Estimates for ideal, clean interfaces

## I4/mmm SnF4(001) on P-3m1 SrMg2Bi2(0001)
ML-estimated r2SCAN+rVV10 results
work of separation: 0.88 J/m²